Approximate values from a learned model for possibly hypothetical materials.

crystal	symmetry	functional	√⟨v_F²⟩ [×10⁵ m/s]
In2Au3Ba	P6/mmm	ML-DFT (r2SCAN)	7.13
AlGaZr6Ba2	C2/m	ML-DFT (r2SCAN)	2.36
Zn2IrHf6	P-62m	ML-DFT (r2SCAN)	2.67
Ba3Pd2O9	R-3c	ML-DFT (r2SCAN)	1.05
Yb2SbO2	I4/mmm	ML-DFT (r2SCAN)	2.74
Nb3SiFe8	R3m	ML-DFT (r2SCAN)	2.06
Sn6Fe6Mn5Gd18	P6_3/mmc	ML-DFT (r2SCAN)	1.71
YSr6Si9Ge5	R-3	ML-DFT (r2SCAN)	3.66
Hf5In4Fe2Ni5	Pna21	ML-DFT (r2SCAN)	2.15
Pd2La	Cmcm	ML-DFT (r2SCAN)	5.04
AgPd6Mn2	C2/m	ML-DFT (r2SCAN)	4.08
Cu2SiSe4	I-42m	ML-DFT (r2SCAN)	2.95
Ca2Ni6Te	Immm	ML-DFT (r2SCAN)	2.18
IrWV6	Amm2	ML-DFT (r2SCAN)	4.39
NbMgLa4N	Cmcm	ML-r²SCAN+rVV10	2.77
NbSi	Pnma	ML-DFT (r2SCAN)	5.24